At the ML-r2SCAN+rVV10 level, an isolated Mn solute atom in hexagonal carbon (C) in P6₃/mmc, No. 194 shows a heat of solution with respect to the pure elemental solute of 5.0 eV. At the ML-DFT-r2SCAN level, triclinic NbBi₇C₈O₂₈ in P1, No. 1 shows a formation energy per atom of -1.5 eV atom⁻¹. According to ML-DFT-HSE06, the (0001) surface of BiScMoO6 in P-31c (from the bulk band edges) has an ionisation energy of 5.4 eV. According to ML-DFT-r2SCAN, hexagonal Zn₃Dy₂Na in P6/mmm, No. 191 has a bulk elastic modulus of 49 GPa. At the ML-DFT-r2SCAN level, Y2CuScS5 in Ima2 shows a mh* of 0.8 m0. At the ML-r2SCAN with HSE06 band edges level, a germanium dopant on an arsenic site (Ge_As) in cubic gallium(III) arsenide (GaAs) in F-43m, No. 216 (at the defect's most favorable μ limit) (remark: further charges may be stable) shows a formation energy (EF = Eg/2) of 0.1 eV. According to ML-DFT-r2SCAN, glassy B₁₇Nb₁₂Y₇₁ (remark: a learned potential made the glass; the modulus is about 15% above a fully relaxed glass's) has an elastic modulus of 45 GPa. At the ML-DD-RSH-CAM level, an aluminum dopant on a silicon site (Al_Si) in monoclinic Ge₂SiO₆ in C2/c, No. 15 (remark: further charges may be stable) shows a (0/−1) level relative to the valence band maximum of 3.7 eV. According to ML-r2SCAN with HSE06 band edges, a WC/ZnO(10-10) Schottky junction (remark: this method failed a lab check) has an electron Schottky barrier of 0.0 eV. At the ML-DFT-HSE06 level, a missing fluorine atom (Va_F) in hexagonal SVAP (Sr₅V₃O₁₂F) in P6₃/m, No. 176 (remark: further charges may be stable) shows a (+1/0) level relative to the valence band maximum of 4.4 eV. According to ML-r2SCAN, from the Fermi surface, Mn4TiN3 in Pm-3m has a mean plasma frequency of 3.8 eV. At the ML-r2SCAN+rVV10 level, C49-structured TiSi₂(001) with a K(110) overlayer (remark: this method failed a lab check) shows a reversible work per unit area to separate the interface into two free surfaces of 0.9 J/m^2.